Machine-learning estimates, not calculations

## Ti5Si4(101) deposited on HgCdTe2(100) [zincblende (110)]
ML-predicted r2SCAN+rVV10 results
remark: this method failed a lab check: work of separation
work per unit area to separate the interface into two free surfaces: 1.85 J m⁻²

## Cu3Al(001) deposited on SrCaGe(001)
ML-predicted r2SCAN+rVV10 results
remark: this method failed a lab check: work of separation
work per unit area to separate the interface into two free surfaces: 1.83 J m⁻²

## TaAs2(20-1) deposited on Zr2Se(100)
ML-predicted r2SCAN+rVV10 results
work per unit area to separate the interface into two free surfaces: 1.6 J m⁻²

## LiPb(10-11) deposited on Au(100)
ML-predicted r2SCAN+rVV10 results
work per unit area to separate the interface into two free surfaces: 2.04 J m⁻²

## ZrSiO4(100) covered by Ba(110)
ML-predicted r2SCAN+rVV10 results
remark: this method failed a lab check: a work of adhesion's change between two substrates
reversible work per unit area to separate the interface into two free surfaces: 0.99 J m⁻²

## Ta2B(001) deposited on AlInAs2(112) [zincblende (110)]
ML-predicted r2SCAN+rVV10 results
remark: this method failed a lab check: work of separation
work per unit area to separate the interface into two free surfaces: 2.45 J m⁻²

## Pm-3m TiRe(100) on R3m GeTe(11-20)
ML-predicted r2SCAN+rVV10 results
remark: this method failed a lab check: work of separation
work per unit area to separate the interface into two free surfaces: 3.3 J m⁻²

## P63/mmc Zr(0001) on Fm-3m InTe(100)
ML-predicted r2SCAN+rVV10 results
work per unit area to separate the interface into two free surfaces: 2.33 J m⁻²

## P63/mmc Ti3Al(10-10) on P63/mmc Lu(0001)
ML-predicted r2SCAN+rVV10 results
work per unit area to separate the interface into two free surfaces: 3.18 J m⁻²

## Pt2Si3(10-10) deposited on GaAs(100)
ML-predicted r2SCAN+rVV10 results
remark: this method failed a lab check: work of separation
work per unit area to separate the interface into two free surfaces: 1.58 J m⁻²

## Pt(111) deposited on Sr2TiO4(110)
ML-predicted r2SCAN+rVV10 results
remark: this method failed a lab check: work of separation
work per unit area to separate the interface into two free surfaces: 1.3 J m⁻²

## TaB(111) deposited on K2PtS2(011)
ML-predicted r2SCAN+rVV10 results
remark: this method failed a lab check: work of separation
work per unit area to separate the interface into two free surfaces: 0.94 J m⁻²